Surrogate-model predictions (not first-principles results):

At the ML-HSE06 level, a Ca interstitial in Ca4O10Sn3 (I4/mmm, tetragonal) (remark: further charges may be stable) shows a transition level above valence band (+1/0) of 4.1 eV. According to ML-r2SCAN+rVV10 with HSE06 band edges, a vacant Pb site in Bi6Ca3Ni2Pb5Rb6Zr2 (P3, trigonal) (remark: further charges may be stable) has a transition level above valence band (+1/0) of 0.3 eV. At the ML-HSE06 level, substitutional vanadium on the Ti site in GeO4Ti (Cmmm, orthorhombic) (remark: further charges may be stable) shows a transition level above valence band (+1/0) of 1.2 eV. At the ML-DD-RSH-CAM level, substitutional Br on the O site in LuO4Y (Cm, monoclinic) (remark: further charges may be stable) shows a transition level above valence band (+1/0) of 3.5 eV. According to ML-r2SCAN with HSE06 band edges, a vacant F site in Cl2F7PS (Pmmm, orthorhombic) (remark: further charges may be stable) has a transition level above valence band (+1/0) of 1.5 eV. At the ML-r2SCAN with HSE06 band edges level, a vacant Na site in Na2O14Ta4Te (P21/c, monoclinic) (remark: further charges may be stable) shows a transition level above valence band (+1/0) of 0.7 eV. At the ML-r2SCAN with HSE06 band edges level, an O interstitial in GeO4Tl4 (Cmcm, orthorhombic) (remark: further charges may be stable) shows a transition level above valence band (+1/0) of 0.5 eV. At the ML-r2SCAN with HSE06 band edges level, Sb on Ge's site in Zr3GeO8 (P-43m) (remark: further charges may be stable) shows a transition level above valence band (+1/0) of 4.2 eV. At the ML-HSE06 level, substitutional Be on the Cd site in CdCu2Se2SiTe2 (Fmm2, orthorhombic) (remark: further charges may be stable) shows a transition level above valence band (+1/0) of 0.0 eV. At the ML-HSE06 level, S on O's site in MgO (Fm-3m) (remark: further charges may be stable) shows a transition level above valence band (+1/0) of 0.9 eV. According to ML-HSE06, a vacant Cd site in CdS4Tb2 (Fd-3m, cubic) (remark: further charges may be stable; 4f levels left out) has a transition level above valence band (+1/0) of 0.5 eV. According to ML-r2SCAN+rVV10 with HSE06 band edges, substitutional O on the P site in Cu4GeP8 (I41/a, tetragonal) (remark: further charges may be stable) has a transition level above valence band (+1/0) of 0.8 eV.